Properties predicted by machine learning for possibly hypothetical materials (not first-principles results):

Calculations on a Si atom occupying a Ga lattice site in GaO₄Ta [Pnc2] with an ML model of the study of a defect (r2SCAN, against HSE06's band edges) (remark: further charges may be stable) yield a defect's formation energy in mid-gap, under the growth that favours it of -0.01 eV.
Calculations on the Ni₂PdRh (103) surface [P4/mmm] with ML-PBEsol yield a work function of 4.93 eV.
Calculations on Ni(111) on TaN-ended Ta2N(11−21) (ε-Fe2N structure) with ML-r2SCAN+rVV10 (remark: this method failed a lab check) yield a work of separation of 4.44 J/m².
Calculations on the TaC(100)–ML SnO interface with ML-r2SCAN+rVV10 with HSE06 band edges (remark: this method failed a lab check) yield an electron barrier of 1.30 eV.
Calculations on a hexagonal NbN(10-11)/orthorhombic TlF(100) Schottky contact with ML-r2SCAN+rVV10 with HSE06 band edges (remark: this method failed a lab check) yield an electron barrier of 0.26 eV.
With ML-r2SCAN, we obtain for the (10-11) surface of GaAs [P-3m1] a surface energy of 0.57 J/m2.
Calculations on the bismuth–tellurium anti-site defect pair in AcBiO₂Te [Cmcm] (charge: 0) with ML-r2SCAN yield an energy to exchange two nearby atoms of 3.50 eV.
Calculations on the C₁₀H₁₄F₆N₂O₄V₂ (031) surface [P-1] with ML-r2SCAN yield an ionization energy of 5.86 eV.
Calculations on the BaTe₄Y₂ (100) surface [P2/m] with ML-r2SCAN yield an ionization energy of 4.33 eV.
With ML-r2SCAN, we obtain for the neutral H vacancy in Cs₃H₇Pd [P4/mbm] (H-rich) a defect formation energy of 0.71 eV.
Calculations on a-Al₂₇Si₈.₂Mg₃.₉O₆₀.₉ with ML-r2SCAN+rVV10 (remark: a learned potential made the glass) yield a Young's modulus of 129 GPa.
Calculations on Ru3Nb on amorphous ZrO2 with ML-r2SCAN (remark: a learned potential made the glass) yield a unrelaxed work of separation of 2.59 J/m².